Estimates, from a fitted model

This thesis concerns K2 O3 Ti1, which has an ML-estimated enthalpy of formation from the elements of -2.65 eV/atom.